Estimated by a model fitted to DFT

hexagonal tungsten carbide (10-10)/cubic lanthanum dihydride (111) interface; surrogate r2SCAN+rVV10; work of separation: 3.14 J/m²
hexagonal potassium antimonide (10-10)/rhombohedral indium monoselenide (0001) interface; surrogate r2SCAN+rVV10; work of separation: 0.28 J/m²
cubic Co2FeAl(100)/cubic PtIn2(111) interface; surrogate r2SCAN+rVV10; work of separation: 2.32 J/m²
Pm-3n Nb3Ge(111) on P-3m1 SrMg2Sb2(0001); surrogate r2SCAN+rVV10 (remark: this method failed a lab check: work of separation); work of separation: 1.85 J/m²